Machine-learning estimates, not calculations

Compound	Functional	Remark	Result
Cmcm ScSi(010) on I4/m Nb5Te4(100)	ML-r2SCAN+rVV10	-	work of separation (WoS) 0.7 J m⁻²
Pd(001) on SrSnO3(001) (orthorhombic perovskite structure)	ML-r2SCAN+rVV10	this method failed a lab check: a work of adhesion's change between two substrates	interfacial cleavage energy 1.76 J m⁻²
hexagonal Ru(10-10) deposited on tetragonal Si3Ge(110) [diamond structure (100)]	ML-r2SCAN+rVV10	this method failed a lab check: work of separation	work of separation (WoS) 4.22 J m⁻²
hexagonal Pt2Ge(10-10) deposited on fcc Cu(111)	ML-r2SCAN+rVV10	-	work of separation (WoS) 3.19 J m⁻²